## Co₅ScSi in P4/mmm
ML-r²SCAN results
E_form: -0.15 eV/atom

## Al₂DySmO₆ in Pmn2₁, (010) face, from the bulk band edges
ML-r²SCAN results
remark: 4f levels left out
VBM depth below vacuum: 6.94 eV

## aluminum containing dissolved cadmium at 450 kelvin
ML-r²SCAN results
Gibbs free energy of grain boundary segregation: -0.39 eV

## FeCr₉B₆ in I4/m, (211) face
ML-r²SCAN results
surface energy γ: 3.17 J m-2

## Li2LaGa4Cu8Si in P4/nmm, (201) surface
ML-r²SCAN results
E_vac − EF: 3.81 eV

## RbTbSe₂(101̄4) with a pentatitanium trisilicide (0001) overlayer
ML-r2SCAN+rVV10 with HSE06 band edges results
remark: this method failed a lab check; 4f levels left out
n-SBH: 0.34 eV

## zinc blende aluminum antimonide, Ti replacing Al
ML-HSE06 results
remark: further charges may be stable
(0/-) charge transition level above the VBM: 1.00 eV

## In₀.₃₇₅Al₀.₀₆₂₅Ga₀.₅₆₂₅As/In₀.₄₃₇₅Al₀.₅₆₂₅As₀.₂₅Sb₀.₇₅ interface on GaSb(001)
ML-HSE06 + SOC results
remark: this method failed a lab check
VBO (In₀.₃₇₅Al₀.₀₆₂₅Ga₀.₅₆₂₅As relative to In₀.₄₃₇₅Al₀.₅₆₂₅As₀.₂₅Sb₀.₇₅): -0.13 eV